Machine-learning estimates for known or invented materials (not first-principles results)

Calculations on hexagonal Ti5Si3 (0001) on an orthorhombic Ag2BaSnSe4 (010) substrate with ML-r²SCAN+rVV10 with HSE06 band edges (remark: this method failed a lab check) yield a φBn of 0.60 eV.
With ML-r²SCAN+rVV10 with HSE06 band edges, we obtain for tetragonal In (101) on a cubic GaSb (110) substrate (remark: this method failed a lab check) a φBn of 0.59 eV.
Calculations on I4/mmm HfH2(101) on F-43m ZnTe(100) with ML-r²SCAN+rVV10 with HSE06 band edges (remark: this method failed a lab check) yield a φBn of 1.14 eV.
Calculations on Fm-3m YB12(111) on I4/mmm BaO2(001) with ML-r²SCAN+rVV10 with HSE06 band edges (remark: this method failed a lab check) yield a φBn of 2.80 eV.
Calculations on orthorhombic ZrPtGe (100) on a trigonal CaZn2As2 (10-11) substrate with ML-r²SCAN+rVV10 with HSE06 band edges (remark: this method failed a lab check) yield a φBn of 0.61 eV.
With ML-r²SCAN+rVV10 with HSE06 band edges, we obtain for hexagonal SrAg5 (0001) on a hexagonal AlN (0001)A substrate, lattice match 2 (remark: this method failed a lab check) a φBn of 2.76 eV.
Calculations on Fd-3m MgCu2(111) on R-3m SrGeF6(11-20) with ML-r²SCAN+rVV10 with HSE06 band edges (remark: this method failed a lab check) yield a φBn of 1.17 eV.
Calculations on rhombohedral HgIn (11-20) on a tetragonal ZnF2 (101) substrate with ML-r²SCAN+rVV10 with HSE06 band edges (remark: this method failed a lab check) yield a φBn of 1.06 eV.
Calculations on hexagonal Nb2AlC (0001) on a SiO2 (101) (P4_12_12) substrate with ML-r²SCAN+rVV10 with HSE06 band edges (remark: this method failed a lab check) yield a φBn of 2.45 eV.
Calculations on Pm-3m ScAl3(100) on Pm-3m KZnF3(100) with ML-r²SCAN+rVV10 with HSE06 band edges (remark: this method failed a lab check) yield a φBn of 1.45 eV.
With ML-r²SCAN+rVV10 with HSE06 band edges, we obtain for tetragonal SrGa4 (101) on a cubic BaSnO3 (100) substrate (remark: this method failed a lab check) a φBn of -0.57 eV.
Calculations on P6/mmm ThIr5(0001) on Aea2 Si2CN4(100) with ML-r²SCAN+rVV10 with HSE06 band edges (remark: this method failed a lab check) yield a φBn of 3.29 eV.